Rough figures, taken from calculations and perturbed at random

Task: estimate the approximate HSE06 hybrid DFT result for an oxygen divacancy in θ-Al2O3 in C2/m.
Answer: ε(0/-) − Ev 5.78 eV

Task: estimate the approximate HSE06 hybrid DFT result for Hf on Y's site next to N on O's site in cubic Y2O3 in Ia-3.
Answer: ε(0/-) − Ev 5.63 eV